Estimates, from a fitted model

# ML-estimated thermal conductivity [W/(m K)]; ML-estimated fusion temperature [K]; ML-estimated enthalpy of formation [eV/atom]
zirconium lutetium iridium antimonide Zr0.62Lu0.5Ir0.98Sb0.9: 4.44 2022 -1.01
Al2Tl4Ge4Te13: 0.437 753 -0.31
cadmium strontium fluoride Cd0.4Sr0.6F2: 2.19 1434 -3.49
Mn(PO2)2: 3.47 981 -2.13
calcium titanium chromium oxide CaTi3Cr2O10: 2.59 2025 -3.05
cesium bismuth telluride Cs9BiTe6: 0.427 969 -1.08
SrFPbYS3: 1.17 1546 -2.21
Mg-Tm-Ni compound Mg2TmNi9: 23.3 1513 -0.26
NiTi2S5: 2.58 1355 -1.23
NaSmTi2O6: 1.90 1890 -3.31
Zr3Sb4Pd3: 2.97 1704 -0.85
Sc0.13Al0.87N: 8.5 2343 -1.68
Rb7In7P8O34: 2.33 1549 -2.43
YSbO4: 5.6 2086 -2.70
ScBS3: 5.4 1342 -1.33
Nd2Gd2Yb2Si6O21: 3.35 2048 -3.52
LiAgS (Cmc21): 1.02 1128 -0.77
Ce-Ru-Au compound CeRu4Au12: 12.2 1363 -0.01
zinc silicide Zn2Si: 8.5 991 -0.06
potassium copper sulfide K2Cu3S4: 3.30 959 -0.67
SC: 7.1 217 0.37
Pb0.11Sn0.89S: 0.74 983 -0.49
Ta2Rb2Nb4SrO17: 1.53 1698 -2.93
praseodymium rhodium phosphide Pr2Rh7P4: 9.3 1820 -1.03
Mn3Fe8NiO16: 6.5 1685 -1.77
SrB2Te4: 1.66 1011 -0.44
zirconium titanium cobalt antimonide Zr0.72Ti0.28CoSb: 11.9 1838 -0.75
GeSSn (No. 216): 7.9 803 -0.28
Ca3.48Gd0.52Bi3: 1.16 1599 -1.00
holmium cobalt antimonide HoCoSb: 2.07 1700 -0.75
Bi6MoSeS10: 0.79 1061 -0.38
Ge0.86Ca0.14Se: 0.83 918 -0.49